crystal, theory, remark, electron injection barrier [eV]
ZrAl3 in contact with AlN (0001), ML-r²SCAN with HSE06 band edges, this method failed a lab check, 2.57